{"formula": "amorphous Ge31Sb12Se57", "xc": "an ML model of a learned potential", "density [g/cm3]": 4.7}
{"formula": "Pt5FeCs6O14", "sg": "R-3, No. 148", "xc": "ML-r2SCAN", "hole mass [m_e]": 13}